Estimates, from a fitted model

# ML-estimated effective mass [m₀]; ML-estimated bulk modulus [GPa]; ML-estimated dielectric constant
Al₁.₁Cd₀.₄₇₈₅Ni₀.₉₇₁₅Sn₀.₄₅O₄ 0.38, 180, 10.5
Zn₆InSb₅ 0.12, 50, 22.6
Ba3GeBr2 0.42, 25, 14.9
Gd₄Si₂Te₃O₇ 3.3, 90, 15.9